Estimated by a model fitted to DFT

ML-HSE06 run on bulk 2H-WSe2, Ti on W's site next to a vacancy of Se finished: defect-pair binding energy for Ti_W(-2) + v_Se(0) → Ti_W–v_Se(-2) = 0.22 eV
ML-estimated HSE06 run on zinc-blende ZnSe, Al occupying one Zn site as a nearest neighbour of the Cu_i defect finished: defect-pair binding energy for Al_Zn(+1) + Cu_i(+1) → Al_Zn–Cu_i(+2) = -0.31 eV
ML-predicted HSE06 run on zinc-blende SiGe, one C atom in place of a host Ge atom as a nearest neighbour of substitutional Al on the Ge site, an ordered alloy finished: pair binding energy (Al_Ge(-1) + C_Ge(0) → Al_Ge–C_Ge(-1)) = 0.15 eV
ML-estimated HSE06 run on hexagonal GaN, Ge-on-Ga substitution and the I-on-N substitution on neighbouring sites finished: E_B (neutral) = 0.36 eV
surrogate HSE06 run on α-Al2O3 in R-3c, substitutional C on the Al site as a nearest neighbour of one Sb atom in place of a host Al atom finished: energy released by the reaction C_Al(+1) + Sb_Al(0) → C_Al–Sb_Al(+1) = 1.97 eV
ML-HSE06 run on α-quartz SiO2, As_O-C_i pair finished: binding energy of the pair in charge state -1 = 1.88 eV
ML-HSE06 run on monoclinic HfO2, nearest-neighbour pair of an extra O atom between lattice sites and an extra Fe atom between lattice sites finished: binding energy for E_F pinned at the host's own trapped hole's level = -1.36 eV
ML-predicted HSE06 run on w-AlN, Be_i-Ni_i complex finished: charge-conserving binding energy for Be_i(+2) + Ni_i(+1) → Be_i–Ni_i(+3) = -1.06 eV
ML-estimated HSE06 run on B4 ZnO, As_O-K_Zn pair finished: binding energy of the complex formed via As_O(+3) + K_Zn(-1) → As_O–K_Zn(+2) = 2.75 eV
ML-HSE06 run on cubic Y2O3, Sn_Y substitution beside a Hf_Y substitution finished: binding energy (positive if they attract) (Fermi level at mid-gap) = -0.07 eV
surrogate HSE06 run on 4H-SiC, carbon on the silicon site paired with a nickel atom occupying a carbon site finished: binding energy (positive if they attract) (Fermi level at the conduction band's bottom) = 1.73 eV
ML-estimated HSE06 run on diamond cubic Si, vanadium at a substitutional site adjacent to tin at a substitutional site finished: association energy (energy released on pairing) for (Sn_{Si}–vanadium_{Si})^{1-} from Sn_{Si}^{0} + vanadium_{Si}^{1-} = 0.1 eV